{"compound": "monoclinic K2CdZn2O4", "space_group": "No. 12", "method": "ML-DFT-r2SCAN", "m_h [m_0]": 2.17}